Surrogate-model predictions

| Crystal | Space group | Case | Method | Remark | Result |
|---|---|---|---|---|---|
| GaSb | F-43m | vanadium migration by the interstitial mechanism, zinc-blende, charge +2 | estimated r²SCAN | - | migration barrier 1.17 eV |
| diamond-cubic Ge | - | 1NN complex of C at an interstitial site with the In_Ge substitutional defect | surrogate HSE06 | - | defect-pair binding energy for In_Ge(-1) + C_i(0) → In_Ge–C_i(-1) 0.47 eV |
| β-Si3N4 | - | first-neighbour pair formed by As substituting for Si and Zr occupying one Si site | ML-estimated HSE06 | shallow levels aren't counted | E(+1/-1) − E_VBM 3.28 eV |
| rutile GeO2 | - | substitutional arsenic on the germanium sublattice next to chlorine at an oxygen site | ML-HSE06 | - | pair binding energy for a Fermi level at the valence band's top -0.52 eV |